Estimated by a model fitted to DFT

According to ML-r2SCAN+rVV10, a film of rhombohedral Bi(01-12) on hexagonal TaGe2(10-10) has a separation work of 1.62 J/m².

According to ML-r2SCAN+rVV10, a film of monoclinic Ta6S(001) on tetragonal Ti3Ge(110) has a separation work of 4.56 J/m².